Estimates, from a fitted model

Columns: ML-estimated enthalpy of formation [eV/atom]; ML-estimated thermal conductivity λ [W/(m K)]; ML-estimated Debye temperature [kelvins]; ML-estimated melting temperature T_m [kelvin]
TaCu5, 0.02 37 330 1347
Gd3GeSi2, -0.88 4.0 312 1861
K3RbCl4O13, -0.83 1.1 245 544
CoMg3, -0.01 24 400 994
strontium magnesium titanium oxide Sr0.52Mg0.48TiO3, -3.37 3.9 584 2008
CaO2, -2.26 5.5 556 1671
Rb6W3CNCl19, -1.45 0.64 148 651
Ca3Mn2S5O15, -2.12 2.0 362 1046
palladium bromide PdBr4, -0.26 1.7 130 423
Hf4Mo2Pt3, -0.76 8 255 2112
CaMg(TiO3)2, -3.36 2.9 667 1979
Ag3Cr2P3S12, -0.49 0.9 231 1043
TbBrS (P4/nmm), -2.30 1.6 197 1467
Sn-Cu compound SnCu2, -0.05 90 289 957
Y-Al-Ni compound YAl0.3Ni4.7, -0.37 28 413 1649
strontium antimonide Sr3Sb, -0.74 1.0 187 1438
CaS2F14, -2.26 1.1 180 209
BeNb2Br2Cl10, -1.37 0.9 161 476
SnP2Ir, -0.51 12 320 1419
MnSb2, -0.13 9 246 991
SrSm3Si2Ir3Au2, -0.84 9 234 1762
Lu-Mn compound Lu5Mn2, -0.10 1.8 193 1305
Y-In compound YIn2, -0.56 16 230 1468
Mg0.8924Zn0.0776Ga1.98O4, -2.52 10 614 2062